BaMg₃NiOTe₄ (R3)
functional: ML-HSE06 hybrid DFT
optical dielectric constant: 6.4

CaFe₄MnO₈ (C2/m)
functional: ML-r2SCAN+U and HSE06
optical dielectric constant: 4.9

Fr4NpF10 (I4/m)
functional: ML-r2SCAN+U and HSE06
optical dielectric constant: 2.4

LaO₆TaZr (P2₁2₁2₁)
functional: ML-HSE06 hybrid DFT
optical dielectric constant: 4.3

O₆Si₂Sn (P-31m)
functional: ML-r2SCAN meta-GGA
optical dielectric constant: 3.6

K₂₄Mo₁₁O₄₅ (P1)
functional: ML-r2SCAN meta-GGA
optical dielectric constant: 2.6

Ni₃O₅Zr (Cm)
functional: ML-HSE06 hybrid DFT
optical dielectric constant: 4.5

MoO₇SrVW (P1)
functional: ML-HSE06, on the structure from r2SCAN+U
ε_∞ (HSE06): 5.5

Mo₂O₆Zr (P4₂/mnm)
functional: ML-r2SCAN+U and PBEsol+U
optical dielectric constant: 9

BaThSe3 (Pnma)
functional: ML-HSE06 hybrid DFT
optical dielectric constant: 6.3

Ba₃CoO₅ (I4/mcm)
functional: ML-r2SCAN+U
optical dielectric constant: 4.7

Mn₂O₆SbV (P2₁/c)
functional: ML-r2SCAN+U and HSE06
optical dielectric constant: 4.5